Estimated by a model fitted to DFT

{"formula": "Fm-3m Ag(110) deposited on C2/c ZrMo2O8(001)", "xc": "ML-predicted r2SCAN+rVV10", "remark": "this method failed a lab check: work of separation", "W_sep [J/m^2]": 0.7}
{"formula": "C2/m BiSe2(100) on F-43m InP(100)", "xc": "ML-predicted r2SCAN+rVV10", "W_sep [J/m^2]": 1.5}